Approximate values from a learned model for known or invented materials (not calculations).

At the ML-r²SCAN and r²SCAN+rVV10 level, trigonal SrCdHBr$_{5}$ (space group #156) shows an ε$_{s}$ of 7.5.

According to ML-r²SCAN+rVV10, amorphous Sn44Zn29Si27 oxide (remark: a learned potential made the glass) has a Young's modulus of 99 GPa.